Estimated by a model fitted to DFT

formula & symmetry & case & theory & remark & result \\
\hline
BN & F-43m & Ti on B's site next to interstitial C & surrogate hybrid DFT (HSE06) & - & association energy (energy cost of separating the pair) for Ti_B^{+} + C_i^{+} ⇌ (Ti_B–C_i)^{2+} -0.09 eV \\
m-ZrO2 & - & (Fe_i + Mo_Zr) complex & estimated hybrid DFT (HSE06) & - & association energy (energy cost of separating the pair) for Mo_Zr^{2+} + Fe_i^{3+} ⇌ (Mo_Zr–Fe_i)^{5+} -1.07 eV \\
4H-SiC & - & (Sc_Si + Ag_C) complex & ML-predicted hybrid DFT (HSE06) & shallow levels aren't counted & (2-/3-) CTL below the CBM 0.28 eV \\
monoclinic HfO2 & P21/c & (In_Hf + B_Hf) complex & ML-estimated hybrid DFT (HSE06) & - & association energy (energy cost of separating the pair) for B_Hf^{+} + In_Hf^{0} ⇌ (B_Hf–In_Hf)^{+} 1.32 eV \\
zinc-blende ZnS & - & vacancy-assisted diffusion of substitutional Sn on Zn sites, net charge 0 & ML-predicted DFT (r2SCAN) & - & migration barrier 1.62 eV \\
HfZrO4 & Pc & Be on Zr's site next to La on Hf's site, an ordered alloy & surrogate hybrid DFT (HSE06) & shallow levels aren't counted & (-/3-) CTL below the CBM 3.7 eV \\
Al2O3 & R-3c & Br migration by the vacancy mechanism, corundum, on O's site, paired with a vacancy of O, charge +1 & estimated DFT (r2SCAN) & - & migration barrier 4.7 eV \\
diamond cubic Si & Fd-3m & Sb on Si's site next to Se on Si's site & ML-hybrid DFT (HSE06) & - & association energy (energy cost of separating the pair) for Sb_Si^{+} + Se_Si^{0} ⇌ (Sb_Si–Se_Si)^{+} 0.65 eV \\